Machine-learning estimates, not calculations

At the surrogate r²SCAN+rVV10 level, Fd-3m PrPt2(111) on Fm-3m K2Se(111) (remark: this method failed a lab check: work of separation) shows a work of separation of 1.11 J m-2.
According to surrogate r²SCAN+rVV10, iridium(111)/dititanium nitride (111) has a work of separation of 5.61 J m-2.
According to surrogate r²SCAN+rVV10, Nb4O5(201)/bismuth phosphate (0001) (remark: this method failed a lab check: work of separation) has a work of separation of 1.75 J m-2.
At the surrogate r²SCAN+rVV10 level, V3B2(100)/manganese aluminum (001) shows a work of separation of 5.19 J m-2.
At the surrogate r²SCAN+rVV10 level, CaTi2O4(001)/potassium iodide (100) (remark: this method failed a lab check: work of separation) shows a work of separation of 0.47 J m-2.
At the surrogate r²SCAN+rVV10 level, dicobalt boride (110)/zinc(0001) shows a work of separation of 3.54 J m-2.
At the surrogate r²SCAN+rVV10 level, potassium hexachloropalladate(IV) (111)/mercuric fluoride (111) shows a work of separation of 0.44 J m-2.
According to surrogate r²SCAN+rVV10, OsAs2(010)/BaPdS2(110) has a work of separation of 0.95 J m-2.
At the surrogate r²SCAN+rVV10 level, HoMg(110)/trigonal silica(10-10) (remark: this method failed a lab check: work of separation) shows a work of separation of 3.4 J m-2.
At the surrogate r²SCAN+rVV10 level, Pm-3m LaPd3(100) on Fm-3m Co2MnGa(100) shows a work of separation of 4.68 J m-2.
According to surrogate r²SCAN+rVV10, cubic tantalum nitride (100)/BiCuS2(001) (remark: this method failed a lab check: work of separation) has a work of separation of 1.48 J m-2.
According to surrogate r²SCAN+rVV10, P4132 Mo3Al2C(100) on Fm-3m Au(111) has a work of separation of 2.96 J m-2.